According to ML-r2SCAN+rVV10 shifted to the HSE06 gap, Ba₉Ra₆Mg₅O₂₀ (space group #12) has an ideal solar cell efficiency for a 0.5 μm thick absorber with direct absorption only of 0.2 %. At the ML-r2SCAN+U level, a neutral oxygen vacancy defect in Pd₂CoTeO₆ (space group #14) shows a net magnetic moment of the vacancy supercell relative to the pristine supercell of 0.002 Bohr magnetons.